Ge(100) (Fd-3m)/InGaZnO4(11-20) (R3m) heterostructure by ML-r²SCAN+rVV10 with HSE06 band edges -> valence-band edge of the film above that of the substrate 2.92 eV